Neural-network predictions for materials that may not exist:

WO3(001) (P4/nmm) contacted by MnIr(112) (P4/mmm)
functional: ML-r2SCAN+rVV10 with HSE06 band edges
remark: this method failed a lab check
electron barrier: -0.69 eV

ZnFeCa (#74)
functional: ML-r2SCAN
plasma frequency: 3.47 eV

AlZnTi4C2 (#187)
functional: ML-r2SCAN
plasma frequency: 3.59 eV

TiHfO4 (#13), H in an interstitial position
functional: ML-HSE06
remark: further charges may be stable
transition level above valence band (0/-1): 4.44 eV

Ni(001)/Ti2N(111) interface
functional: ML-r2SCAN+rVV10
remark: this method failed a lab check
work of separation: 3.91 J/m²

AsH8NO6 (#14)
functional: ML-r2SCAN+rVV10
mean electron effective mass: 0.63 electron masses

InPt4Cs5 (#82)
functional: ML-r2SCAN
predicted band gap: 0.96 eV

ZnHgTe2(010) surface (#33), from the bulk band edges
functional: ML-r2SCAN+rVV10
ionization potential: 5.18 eV

FeSi2(010) (Cmce)/K2O(111) (Fm-3m)
functional: ML-r2SCAN+rVV10 with HSE06 band edges
valence offset (film less substrate): -0.02 eV

c-BN(110)–ZrCr2 interface
functional: ML-r2SCAN
interface energy: 2.87 J/m²

Ti3AlSn3PrO12 (#148)
functional: ML-HSE06
remark: without LO-TO splitting
highest zone-center phonon frequency: 818 cm⁻¹

Li2O2 (#194), N atom occupying an O lattice site
functional: ML-HSE06
remark: further charges may be stable
transition level above valence band (0/-1): 3.20 eV

Ta14NbRh (Cmmm)
functional: ML-r2SCAN
formation energy: -0.08 eV per atom

Os(10-10)/ML PdSe2 junction
functional: ML-r2SCAN+rVV10 with HSE06 band edges
remark: this method failed a lab check
electron barrier: 1.18 eV

RuIn2ZnMgS6 (#1)
functional: ML-r2SCAN and r2SCAN+rVV10
static dielectric constant: 10.3

DyHgTl (P63mc)
functional: ML-r2SCAN
resistivity at 300 K: 40.5 μΩ cm

amorphous Ga79Ti21 oxide
functional: ML-r2SCAN
remark: a learned potential made the glass
static dielectric constant: 13.6

CdZnTe2(001)–V2Ga5 interface
functional: ML-r2SCAN
interface energy: 1.02 J/m²

Al6TiGd2PoO16 (#63), Al/Gd site exchange, charge: 0
functional: ML-r2SCAN
energy to exchange two nearby atoms: 3.13 eV

a-ZrO2 with a Lu3Sr metal gate
functional: ML-r2SCAN
remark: a learned potential made the glass; this method failed a lab check
effective work function: 3.54 eV

Ba2Ti2O5 (P4/mmm)
functional: ML-HSE06
predicted band gap: 0.00 eV

GaZn3Ba2C4 (#115)
functional: ML-r2SCAN
bulk modulus: 79 GPa

Ti2Zr (#149)
functional: ML-r2SCAN
remark: without LO-TO splitting
highest zone-center phonon frequency: 235 cm⁻¹

Zr2CaBaO6(201) surface (#123)
functional: ML-r2SCAN
ionization potential: 5.23 eV